Estimates, from a fitted model

Columns: ML-estimated Debye temperature [kelvin]; ML-estimated point of fusion [kelvin]
LuCo₂B₂N is 454 1885
F4̄3m Sr₀.₉₅Ti₀.₀₅FeSb is 235 1408
SrSb₂Si₂ is 264 1198
YPAu is 278 1738
Cr₁₁Ge₈ is 440 1345
Sr₁₁Pd₄B₉ is 269 1424
LuOs₄P₁₂ is 488 1826
Ni₂SnTa is 216 1702
PrSbO is 252 1743
Ir₆W₆C is 354 2536
FeCa₀.₀₄Cd₁.₅₆Mg₀.₃O₄ is 401 1351
Lu₀.₄₁Sc₀.₅₉MnSi is 406 1731
YGa₅Fe is 374 1212
Ba0.85Ru3.6Os0.4As12 is 353 1499
Tm2Se4SO14 is 280 937
LaNi₄As is 323 1508